Surrogate-model predictions for possibly hypothetical materials.

Crystal	Space group	Functional	low-frequency dielectric constant
BiNaO₂	No. 15	ML-DFT-r2SCAN	18.7
Ge₃MoO₈	No. 187	ML-r2SCAN and r2SCAN+rVV10	11.5
Zn₃LaP₃	No. 194	ML-r2SCAN and PBEsol+U	26.1
VNbO₅	No. 85	ML-r2SCAN+U+rVV10	24.5